## Ca5In4Te4S7 in Imm2, No. 44
ML-HSE06+D3 results
predicted band gap: 1.91 eV